Neural-network predictions (not calculations).

Calculations on SiO2–HfO2–ZrO2 glass (67 mol% SiO2, 25 mol% HfO2, 8 mol% ZrO2) with ML-r²SCAN (remark: a learned potential made the glass) yield a DC dielectric constant of 6.79. With ML-HSE06+SOC, we obtain for Al0.875Ga0.125As0.625Sb0.375/GaAs1−xSbx (x = 0.125) on InP(001) (remark: this method failed a lab check) a conduction band offset ΔEc (positive if lower in Al0.875Ga0.125As0.625Sb0.375) of -0.65 eV. Calculations on HfTi2Se6 in P-31m, No. 162 with ML-r2SCAN+rVV10 yield a G of 24.5 GPa. Calculations on amorphous Hf51Si37Nb12 oxide with ML-r2SCAN+rVV10 (remark: a learned potential made the glass) yield an energy of formation of -3.30 eV atom⁻¹.